Estimated by a model fitted to DFT

{"compound": "P-62m Pt2Ge(10-11) on Cmcm MgTi2O5(001)", "method": "ML-r2SCAN+rVV10", "remark": "this method failed a lab check: work of separation", "interface separation energy [J/m^2]": 1.03}
{"compound": "ScB₁₂(110)/cubic ZnS(110) interface", "method": "ML-r2SCAN+rVV10", "remark": "this method failed a lab check: work of separation", "interface separation energy [J/m^2]": 1.78}
{"compound": "NaI(110)/LaScO₃(001) interface", "method": "ML-r2SCAN+rVV10", "interface separation energy [J/m^2]": 0.5}
{"compound": "Nb(100)/Te₂O₅(100) interface", "method": "ML-r2SCAN+rVV10", "remark": "this method failed a lab check: work of separation", "interface separation energy [J/m^2]": 4.59}
{"compound": "Mg₂Sn(110)/trigonal La₂O₃(0001) interface", "method": "ML-r2SCAN+rVV10", "interface separation energy [J/m^2]": 0.97}
{"compound": "I41md TaAs(001) on Fm-3m NbN(100)", "method": "ML-r2SCAN+rVV10", "interface separation energy [J/m^2]": 2.66}
{"compound": "Cmc21 Ca3Ti2O7(100) on I4/mmm Ba4Sb2O(001)", "method": "ML-r2SCAN+rVV10", "interface separation energy [J/m^2]": 0.68}
{"compound": "Nb₃Al₂C(100)/Mo₃Si(100) interface", "method": "ML-r2SCAN+rVV10", "interface separation energy [J/m^2]": 4.83}